Estimated by a model fitted to DFT

{"formula": "ScF3 (110) (Pm-3m) with a Na2Se (110) (Fm-3m) overlayer", "xc": "estimated r2SCAN+rVV10", "work of separation W_sep [J/m^2]": 0.88}
{"formula": "Pb (111) (Fm-3m) with a LiGa (110) (Fd-3m) overlayer", "xc": "estimated r2SCAN+rVV10", "work of separation W_sep [J/m^2]": 1.04}
{"formula": "InN (10-10) (P63mc) with a TaN (10-10) (P-62m) overlayer", "xc": "estimated r2SCAN+rVV10", "remark": "this method failed a lab check: work of separation", "work of separation W_sep [J/m^2]": 2.89}
{"formula": "GeO2 (110) (P42/mnm) with a CuSe2 (001) (Pnnm) overlayer", "xc": "estimated r2SCAN+rVV10", "remark": "this method failed a lab check: work of separation", "work of separation W_sep [J/m^2]": 0.86}